Surrogate-model predictions

Task: estimate the surrogate HSE06 result for the (Cl_{S}–W_{Zn}) defect complex in sphalerite (zinc sulfide).
Answer: E_bind (energy cost of separating the pair) for Cl_{S}^{+} + W_{Zn}^{+} ⇌ (Cl_{S}-W_{Zn})^{2+} -0.26 eV

Task: estimate the ML-predicted HSE06 result for diffusion of interstitial P in diamond-cubic germanium (net charge 0).
Answer: migration barrier 0.53 eV

Q: What does estimated HSE06 give for Mo on Al's site next to interstitial N in wurtzite AlN [P63mc] (remark: shallow levels aren't counted)?
A: The E(-/2-) - E_VBM is 4.51 eV.

Task: estimate the estimated HSE06 result for W on C's site next to interstitial O in C [Fd-3m] (remark: shallow levels aren't counted).
Answer: E_CBM - E(0/-) 1.37 eV

Q: What does ML-predicted HSE06 give for the (B_{Ga}–Ni_{i}) defect complex in wurtzite gallium nitride?
A: The E_bind (energy cost of separating the pair) for B_{Ga}^{0} + Ni_{i}^{0} ⇌ (B_{Ga}-Ni_{i})^{0} is 0.75 eV.

Task: estimate the ML-predicted HSE06 result for the (Hf_{In}–K_{In}) defect complex in cubic indium phosphide [F-43m, no. 216].
Answer: E_bind (energy cost of separating the pair) for Hf_{In}^{+} + K_{In}^{2-} ⇌ (Hf_{In}-K_{In})^{-} 0.67 eV

Task: estimate the ML-HSE06 result for the (Bi_{Si}–Mo_{Si}) defect complex in 4H-silicon carbide [P6_3mc, no. 186] (remark: shallow levels aren't counted).
Answer: E(+/0) - E_VBM 2.21 eV

Q: What does surrogate HSE06 give for As on Ge's site next to P on Si's site in zinc-blende SiGe [F-43m] (an ordered alloy)?
A: The E_bind (energy cost of separating the pair) for neutral defects is 0.44 eV.

Q: What does ML-estimated HSE06 give for W on Hf's site next to a vacancy of O in HfZrO4 [Pc] (an ordered alloy) (remark: shallow levels aren't counted)?
A: The E(-/2-) - E_VBM is 4.65 eV.

Q: What does surrogate HSE06 give for the (Co_{i}–Fe_{i}) defect complex in alpha-alumina [R-3c, no. 167]?
A: The E_bind (energy cost of separating the pair) for Fermi level at the valence band maximum is -2.38 eV.

Q: What does ML-predicted HSE06 give for the (Fe_{Hf}–H_{i}) defect complex in monoclinic hafnium oxide [P2_1/c, no. 14]?
A: The E_bind (energy cost of separating the pair) for Fe_{Hf}^{2-} + H_{i}^{+} ⇌ (Fe_{Hf}-H_{i})^{-} is 1.14 eV.

Q: What does surrogate r2SCAN give for diffusion of interstitial C in zinc-blende gallium arsenide (doubly positive)?
A: The migration barrier is 0.98 eV.

Task: estimate the surrogate HSE06 result for the (Ca_{W}–Se_{S}) defect complex in tungstenite (tungsten disulfide) [P6_3/mmc, no. 194].
Answer: E_bind (energy cost of separating the pair) for Ca_{W}^{-} + Se_{S}^{0} ⇌ (Ca_{W}-Se_{S})^{-} 0.12 eV

Q: What does surrogate HSE06 give for the (Li_{Ga}–Mo_{Ga}) defect complex in β-gallium oxide (remark: shallow levels aren't counted)?
A: The E(-/2-) - E_VBM is 4.08 eV.

Q: What does estimated HSE06 give for the (Re_{Mo}–Sn_{Mo}) defect complex in 2H-molybdenum disulfide (remark: shallow levels aren't counted)?
A: The acceptor ionization energy (0/-) is 0.25 eV.

Task: estimate the ML-predicted HSE06 result for the (C_{N}–Ti_{Si}) defect complex in sinoite (disilicon dinitride oxide).
Answer: E_bind (energy cost of separating the pair) for C_{N}^{-} + Ti_{Si}^{0} ⇌ (C_{N}-Ti_{Si})^{-} 0.07 eV